A fitted model's guesses for materials that may not exist (not simulated directly).

AgLa₃Se₄ (space group Cmmm, orthorhombic)
functional: ML-r2SCAN+rVV10
spin-orbit-corrected cohesive energy E_coh: 5.19 eV atom⁻¹

Ba₃CaLu₃Se₈ (space group R3̄m, rhombohedral)
functional: ML-r2SCAN+rVV10
interband part of Im ε(ω) at a photon energy of 1 eV: 0.227